Machine-learning estimates, not calculations

Calculations on Pb(111) on CeO2(110) (fluorite structure) with ML-estimated r2SCAN+rVV10 (remark: this method failed a lab check: a work of adhesion's change between two substrates) yield an interface separation energy of 0.92 J/m^2.

Calculations on Fm-3m Ni(111) on an I4/mcm Nb5Si3(101) substrate with ML-estimated r2SCAN+rVV10 yield a work of separation per unit area of 4.08 J/m^2.

With ML-estimated r2SCAN+rVV10, we obtain for P42/mnm MoO2(001) on a Pcca BiGaO3(100) substrate (remark: this method failed a lab check: work of separation) a work of separation per unit area of 1.86 J/m^2.

Calculations on P4/mmm NbRu(101) on Fm-3m CdO(100) with ML-estimated r2SCAN+rVV10 (remark: this method failed a lab check: work of separation) yield a work of separation per unit area of 2.78 J/m^2.

Calculations on Fd-3m Ge(110) on a Pmc21 AlInN2(100) [wurtzite (11-20)] substrate with ML-estimated r2SCAN+rVV10 yield a work of separation per unit area of 2.06 J/m^2.

Calculations on Cmcm LaRh(010) on a Pm-3m VRh3(110) substrate with ML-estimated r2SCAN+rVV10 yield a work of separation per unit area of 3.18 J/m^2.

Calculations on P4/mbm V3B2(110) on a P4/nmm BaHfN2(001) substrate with ML-estimated r2SCAN+rVV10 (remark: this method failed a lab check: work of separation) yield a work of separation per unit area of 1.84 J/m^2.

Calculations on Fd-3m Ti2C(110) on Fd-3m YNi2(110) with ML-estimated r2SCAN+rVV10 yield a work of separation per unit area of 4.04 J/m^2.